Surrogate-model predictions.

With ML-r2SCAN, we obtain for Na$_{3}$SbSe$_{4}$ (I-43m, cubic) an electronic permittivity of 5.44.
Calculations on CsNa$_{2}$VO$_{4}$ (I-42m, tetragonal) with ML-HSE06 yield an electronic permittivity of 2.73.
Calculations on CsGdMo$_{2}$O$_{8}$ (P2/c, monoclinic) with ML-r2SCAN yield an electronic permittivity of 3.46.
With ML-r2SCAN, we obtain for AuGaO$_{3}$ (Cmc2$_{1}$, orthorhombic) an electronic permittivity by r2SCAN of 5.24.
Calculations on Rb4ZnO3 (Cc) with ML-r2SCAN yield an electronic permittivity by r2SCAN of 3.10.
With ML-r2SCAN, we obtain for Na$_{2}$WO$_{4}$ (P-1, triclinic) an electronic permittivity by r2SCAN of 2.65.
With ML-r2SCAN and r2SCAN+rVV10, we obtain for SrGa2Ag2Bi2Te8 (R-3m) an electronic permittivity of 14.1.
Calculations on RbMgCl$_{3}$ (P6$_{3}$/mmc, hexagonal) with ML-r2SCAN and r2SCAN+rVV10 yield an electronic permittivity of 2.62.